Estimates, from a fitted model

# ML-estimated Debye temperature [kelvin]; ML-estimated coefficient of thermal conductivity [W/(m K)]; ML-estimated bulk modulus [gigapascals]; ML-estimated formation enthalpy [eV/atom]; ML-estimated volume per atom [Å³/atom]
Sr3La2(GeO4)3: 414, 2.08, 106, -2.97, 14.5
CeSi3Ag: 340, 11.9, 93, -0.46, 19.1
TaAsRe: 274, 7.4, 232, -0.36, 15.7
Na0.06AlV1.94C: 668, 36.7, 171, -0.47, 12.0
La3Be0.2In7Ni1.69: 228, 14.1, 69, -0.55, 24
Ge2Pd2Sc: 271, 20.6, 130, -0.75, 16.8
SnCu4Ho: 304, 26.6, 106, -0.33, 15.7
CsFe2S2: 236, 1.51, 34.5, -0.86, 23
SnV: 344, 5.7, 104, -0.17, 18.7
tetragonal CeAg1.11As2 [P4/nmm]: 250, 4.06, 81, -0.84, 22
TbSb5: 198, 9.5, 48.8, -0.43, 29
EuGe2Ru2: 263, 13.6, 92, -0.62, 18.5
YPt2Pb: 202, 18.0, 123, -0.84, 20
tetragonal La0.9V0.1Cu0.97Sb2 [P4/nmm]: 224, 13.0, 73, -0.75, 24
Ni4PmNa: 315, 21.4, 112, -0.25, 15.0
orthorhombic La2Nd [Imma]: 147, 9.7, 29.1, -0.05, 36
hexagonal PdGe2Pt [P6_3/mmc]: 282, 21.9, 154, -0.48, 16.0
SrMg2O3: 609, 6.4, 123, -3.07, 12.1
KAl(WO4)2: 315, 2.72, 42.0, -2.49, 15.9
Zn6SbAs5: 278, 1.76, 64, -0.18, 20
orthorhombic Ga0.18Re3Ge6.82 [Cmcm]: 427, 13.3, 174, -0.05, 15.4
Pt2Hf: 243, 16.0, 209, -1.07, 16.8
ScAsRh: 294, 7.6, 139, -1.16, 16.3
Ta3Si: 283, 12.5, 210, -0.35, 16.7